{"compound": "La3YSi4O13", "space_group": "No. 2", "method": "ML-r2SCAN meta-GGA", "low-frequency dielectric constant": 12.9}
{"compound": "α-Al(111)/orthorhombic BiInO3(010)", "method": "ML-r²SCAN+rVV10 with HSE06 band edges", "remark": "this method failed a lab check", "n-type Schottky barrier height [eV]": 1.28}
{"compound": "glassy aluminum silicon oxynitride (Si/(Al+Si) = 0.42, N/(N+O) = 0.2)", "method": "ML-r²SCAN+rVV10", "remark": "a learned potential made the glass", "mass density [g/cc]": 2.89}
{"compound": "CeZrS4(101)", "space_group": "No. 141", "method": "ML-r2SCAN meta-GGA", "ionisation energy [eV]": 6.27}
{"compound": "LaScC2(001)", "space_group": "No. 10", "method": "ML-r²SCAN+rVV10", "E_vac − E_F [eV]": 2.72}
{"compound": "ScSi2", "space_group": "No. 63", "system": "(Si_Sc + Sc_Si) defect complex, charge: 0", "method": "ML-r2SCAN meta-GGA", "close anti-site pair energy [eV]": 3.10}
{"compound": "Ca8TeS7", "space_group": "No. 225", "method": "ML-r2SCAN meta-GGA", "electronic contribution to the dielectric constant from r2SCAN": 4.75}
{"compound": "Ag2Au3Zn6", "space_group": "No. 65", "method": "ML-r2SCAN meta-GGA", "plasma energy [eV]": 7.18}